Machine-learning estimates, not calculations

R-3c Ni3C(10-14) on P63/mcm Zr5Ge3(10-10) by ML-predicted r2SCAN+rVV10 => work of separation 4.43 J/m²
SrMg2As2(10-11)/Sr2TiO4(110) interface by ML-predicted r2SCAN+rVV10 => work of separation 0.83 J/m²
Pt(001) coating on Ti-terminated Ti2SnC(0001) by ML-predicted r2SCAN+rVV10 (remark: this method has passed no lab check, and failed one on pairs that react) => work of separation 6.58 J/m²
Ti3Al(0001)/YSe(100) interface by ML-predicted r2SCAN+rVV10 => work of separation 1.9 J/m²
K(111)/Er(0001) interface by ML-predicted r2SCAN+rVV10 => work of separation 0.7 J/m²
Pm-3m LaPd3(111) on P63/m Ba4Ta2O9(0001) by ML-predicted r2SCAN+rVV10 (remark: this method failed a lab check: work of separation) => work of separation 1.14 J/m²
P63/mmc RhTe(10-10) on P63/mmc MoS2(0001) by ML-predicted r2SCAN+rVV10 (remark: this method failed a lab check: work of separation) => work of separation 0.3 J/m²
P63/mmc Os(0001) on R-3m NaRhO2(0001) by ML-predicted r2SCAN+rVV10 (remark: this method failed a lab check: work of separation) => work of separation 1.13 J/m²
Li(110) coating on TaN-terminated Ta2N(11−21) by ML-predicted r2SCAN+rVV10 (remark: this method has passed no lab check, and failed one on pairs that react) => work of separation 2.24 J/m²
Pt(110)/CrO2(100) interface by ML-predicted r2SCAN+rVV10 => work of separation 1.82 J/m²
Sc(0001) coating on LiCl(110) by ML-predicted r2SCAN+rVV10 (remark: this method failed a lab check: a work of adhesion's change between two substrates) => work of separation 0.89 J/m²
Au(001) coating on zinc blende-type SiC(110) by ML-predicted r2SCAN+rVV10 (remark: this method failed its lab check) => work of separation 2.39 J/m²